Estimated by a model fitted to DFT

film of cubic YPt3(100) on tetragonal HgCdTe2(001) [zincblende (100)]; ML-predicted r2SCAN+rVV10 (remark: this method failed a lab check: work of separation); work of separation (WoS) 1.71 J/m²
film of tetragonal AcOBr(001) on cubic Ge(110); ML-predicted r2SCAN+rVV10; work of separation (WoS) 0.23 J/m²
film of orthorhombic ScSi(010) on cubic InP(110); ML-predicted r2SCAN+rVV10 (remark: this method failed a lab check: work of separation); work of separation (WoS) 1.51 J/m²
film of rhombohedral Ba2PCl(01-12) on rhombohedral Al2O3(0001); ML-predicted r2SCAN+rVV10; work of separation (WoS) 1.46 J/m²
Y(0001) on top of zircon-structured YVO4(100); ML-predicted r2SCAN+rVV10 (remark: this method failed a lab check: a work of adhesion's change between two substrates); interfacial cleavage energy 2.29 J/m²
film of tetragonal Ti2N(210) on trigonal MgO2H2(0001); ML-predicted r2SCAN+rVV10 (remark: this method failed a lab check: work of separation); work of separation (WoS) 0.88 J/m²
film of body-centered cubic Mo(100) on rhombohedral RbLuSe2(10-11); ML-predicted r2SCAN+rVV10 (remark: this method failed a lab check: work of separation); work of separation (WoS) 1.09 J/m²
film of α-W(110) on rhombohedral RbHoSe2(0001); ML-predicted r2SCAN+rVV10 (remark: this method failed a lab check: work of separation); work of separation (WoS) 0.33 J/m²
film of hexagonal TiSe(10-10) on cubic LaPd3(100); ML-predicted r2SCAN+rVV10; work of separation (WoS) 2.1 J/m²
film of hexagonal YCu5(10-10) on cubic TiN(100); ML-predicted r2SCAN+rVV10; work of separation (WoS) 1.6 J/m²
film of oP10-CrB4(101) on TiO2(112) (I41/amd); ML-predicted r2SCAN+rVV10 (remark: this method failed a lab check: work of separation); work of separation (WoS) 1.99 J/m²
film of orthorhombic FeAl3Si2(001) on h-YInO3(10-10); ML-predicted r2SCAN+rVV10 (remark: this method failed a lab check: work of separation); work of separation (WoS) 3 J/m²
film of orthorhombic FeB(001) on grossite CaAl4O7(100); ML-predicted r2SCAN+rVV10 (remark: this method failed a lab check: work of separation); work of separation (WoS) 1.14 J/m²
F-43m GaP(111)B on Fm-3m LiI(111); ML-predicted r2SCAN+rVV10; work of separation (WoS) 0.59 J/m²
P63/mmc Er(0001) on I41md NbP(101); ML-predicted r2SCAN+rVV10; work of separation (WoS) 4 J/m²
Im-3m Na(111) on P4/mbm V3B2(110); ML-predicted r2SCAN+rVV10; work of separation (WoS) 1.71 J/m²
film of L12 TmIn3(110) on orthorhombic ZrGe2(010); ML-predicted r2SCAN+rVV10; work of separation (WoS) 2.14 J/m²
film of tetragonal Ti3Ge(101) on H-phase Ti2AlN(0001); ML-predicted r2SCAN+rVV10; work of separation (WoS) 4.05 J/m²
film of orthorhombic CaAg(111) on rhombohedral KDyS2(10-14); ML-predicted r2SCAN+rVV10 (remark: this method failed a lab check: work of separation); work of separation (WoS) 0.97 J/m²
film of D019 Ti3Al(0001) on monoclinic MnPS3(001); ML-predicted r2SCAN+rVV10 (remark: this method failed a lab check: work of separation); work of separation (WoS) 2.69 J/m²
Pt(001) on Al-ended V2AlC(0001) (211 MAX structure); ML-predicted r2SCAN+rVV10 (remark: this method has passed no lab check, and failed one on pairs that react); interfacial cleavage energy 5.44 J/m²
film of hexagonal BN(0001) on trigonal BaMg2As2(0001); ML-predicted r2SCAN+rVV10; work of separation (WoS) 0.32 J/m²
film of rhombohedral InSe(0001) on cubic CaSe(100); ML-predicted r2SCAN+rVV10; work of separation (WoS) 0.25 J/m²
film of cubic HfN(100) on tetragonal AgInS2(110); ML-predicted r2SCAN+rVV10 (remark: this method failed a lab check: work of separation); work of separation (WoS) 1.58 J/m²